Ba<sub>2</sub>CrO<sub>5</sub> [Pnma], (001) facet by ML-r2SCAN meta-GGA => ionization potential (IP) 4.30 eV
Sc<sub>16</sub>AlAsN<sub>16</sub> [P1], (010) facet by ML-r2SCAN meta-GGA => ionization potential (IP) 3.56 eV
BaCaSn [R-3m], (10-14) facet by ML-r2SCAN meta-GGA => ionization potential (IP) 2.83 eV
HfIrSb [F-43m], (110) facet by ML-r2SCAN meta-GGA => ionization potential (IP) 4.10 eV
Ba3H2Si2O6 [P-3m1], (0001) surface by ML-r²SCAN+rVV10 => ionization potential (IP) 4.39 eV
Y<sub>2</sub>Se<sub>3</sub> [C2/m], (10-1) facet by ML-r2SCAN meta-GGA => ionization potential (IP) 5.58 eV
Li2BaGeTe4 [I-42m], (100) surface by ML-r²SCAN+rVV10 => ionization potential (IP) 5.63 eV
Lu<sub>3</sub>SbS<sub>7</sub> [Cmcm], (011) facet by ML-r2SCAN meta-GGA => ionization potential (IP) 6.12 eV
Na12CuH24Pt3 [P21], (001) surface by ML-r²SCAN+U+rVV10 => ionization potential (IP) 4.14 eV
MgAl2O4 [R-3m], (10-14) surface by ML-r²SCAN+rVV10 => ionization potential (IP) 6.06 eV
MgCN<sub>2</sub> [I-42d], (100) facet by ML-r²SCAN+rVV10 => ionization potential (IP) 5.62 eV
Ag<sub>2</sub>Hg<sub>7</sub>P<sub>8</sub>Br<sub>6</sub> [C2/m], (001) facet by ML-r2SCAN meta-GGA => ionization potential (IP) 6.06 eV
K<sub>3</sub>LiRuO<sub>4</sub> [C2/c], (010) facet by ML-r2SCAN meta-GGA => ionization potential (IP) 2.16 eV
(010)-oriented Al<sub>2</sub>BiNa<sub>4</sub>Si<sub>3</sub>O<sub>12</sub>Cl surface [Cc, No. 9] by ML-r2SCAN meta-GGA => ionization potential (IP) 5.77 eV
Sr8Si7SeO24 [R-3], (0001) surface by ML-r2SCAN meta-GGA => ionization potential (IP) 4.41 eV
Sm<sub>2</sub>S<sub>3</sub> [P2<sub>1</sub>/m], (001) facet by ML-r2SCAN meta-GGA (remark: 4f levels left out) => ionization potential (IP) 6.03 eV